Properties predicted by machine learning for known or invented materials (not first-principles results).

With ML-r2SCAN meta-GGA, we obtain for YMn9Si4 (I4/mcm, #140) a plasma frequency of 1.57 eV.
Calculations on TiNbV5Rh (Pm-3m, #221) with ML-r2SCAN meta-GGA yield a plasma frequency of 4.36 eV.